rock-salt LiF(100)/cubic Lu₂O₃(100) heterointerface; ML-r2SCAN+rVV10 with HSE06 band edges; barrier height for holes going from LiF to Lu₂O₃: -3.56 eV
(111)-oriented Ti₃Ge surface (space group Pm-3m); ML-r2SCAN+rVV10; surface formation energy: 1.99 J/m2
WNi₃ (space group Pmm2); ML-r²SCAN; heat of formation: -0.02 eV per atom
(110)-oriented iron(II) aluminate surface (space group I4₁/amd), from the bulk band edges; ML-r2SCAN+U; E_vac − E_VBM: 4.69 eV
zinc (space group Fm-3m), single oxygen impurity atom; ML-r²SCAN; solution enthalpy referenced to the pure solute element: -0.74 eV
(001)-oriented CaZnAl₃ surface (space group I4mm); ML-r²SCAN; r2SCAN-calculated adsorption energy E_ads for CO: -1.21 eV
InGaP₂(001) contacted by RhSb; ML-r2SCAN with HSE06 band edges (remark: this method failed a lab check); n-SBH: 0.95 eV
Mg₃BeS₄ (space group P-43m); ML-r2SCAN+rVV10; mean linear CTE at 300 K: 5.8 ppm/K
magnesium germanium nitride (space group I-42d), aluminum-on-germanium substitution; ML-r2SCAN with HSE06 band edges (remark: further charges may be stable); charge-state transition level (0/−1) referenced to the VBM: 0.84 eV
(001)-oriented Ca₂SnTe₂Se₂ surface (space group P2₁/m), from the bulk band edges; ML-HSE; E_vac − E_VBM: 5.00 eV
La3YZr4O14 (space group R-3m); ML-r²SCAN; G-modulus: 91 GPa
AgGa2PS2 (space group I-4m2); ML-r2SCAN+rVV10; G-modulus: 27.7 GPa
Cr(110)/LiCl(110); ML-r2SCAN+rVV10 with HSE06 band edges; n-SBH: 2.83 eV
(Ga,La)O_x-inserted amorphous SiO₂/HfO₂ (inserted cations: 50% Ga, 50% La); ML-r²SCAN (remark: a learned potential made the glass; this method failed a lab check; the HfO2 is largely crystalline); change in threshold voltage: -0.357 V
junction between LaScO₃ and LaScₓY₁₋ₓO₃ (x = 0.5), (001) orientation, at the in-plane lattice constant of PrScO₃; an ML model of a dielectric-dependent hybrid with spin–orbit coupling (remark: this method failed a lab check); barrier height for electrons going from LaScO₃ to LaSc₀.₅Y₀.₅O₃: 0.36 eV
CuZn(110)/HfC(001); ML-r2SCAN+rVV10 (remark: this method failed a lab check); work of interfacial separation per unit area: 2.17 J/m2
cubic V₃Sn(100) on top of cubic Si(110), lattice match 2; ML-r2SCAN+rVV10 (remark: this method failed a lab check); interface separation energy: 3.39 J/m2
Co₃CuN (space group Pm-3m); ML-r²SCAN (remark: without LO-TO splitting); highest phonon wavenumber at q = 0 (without LO–TO splitting): 645 1/cm
AcGe2 (space group Cmmm); ML-r²SCAN; plasma energy: 3.89 eV
Cu with Tl in solid solution (750 K); ML-r²SCAN; Gibbs energy of GB segregation: -0.73 eV
BL LiAlP₂Se₆; ML-r2SCAN+rVV10 (remark: this method failed a lab check); separation work: 0.239 J/m2
Ge(111) contacted by Ta₂AlC; ML-r2SCAN with HSE06 band edges (remark: this method failed a lab check); n-SBH: 0.48 eV
amorphous Si66Ge28Zr6 oxide; ML-r2SCAN+rVV10 (remark: a learned potential made the glass); density ρ: 2.76 g cm⁻³
(11-21)-oriented BaW₆O₁₈ surface (space group P6mm); ML-BEEF-vdW, on RPBE's structures; adsorption energy ΔE_ads of CO calculated with the BEEF-vdW functional: -1.01 eV